Formula; Functional; Remark; Result
junction between InAsP (75% P) and GaAsP (43.75% P), coherently strained to (001)-oriented GaAs; ML-HSE06 with spin–orbit coupling; this method failed a lab check; VBO (InAs0.25P0.75 − GaAs0.5625P0.4375) 0.04 eV
junction between InAlAs (87.5% In) and Al0.6875Ga0.3125As0.625Sb0.375, coherently strained to (001)-oriented Zn0.125Cd0.875Se; ML-HSE06 with spin–orbit coupling; this method failed a lab check; VBO (In0.875Al0.125As − Al0.6875Ga0.3125As0.625Sb0.375) -0.18 eV
junction between In0.25Ga0.75P0.1875Sb0.8125 and InGaAs (31.25% In), coherently strained to (110)-oriented GaSb; ML-HSE06 with spin–orbit coupling; this method failed a lab check; VBO (In0.25Ga0.75P0.1875Sb0.8125 − In0.3125Ga0.6875As) 0.29 eV
junction between AlN and InAlN (18.75% In), coherently strained to (10−10)-oriented Al0.5Ga0.5N; ML-HSE06 with spin–orbit coupling; this method failed a lab check; VBO (AlN − In0.1875Al0.8125N) -0.46 eV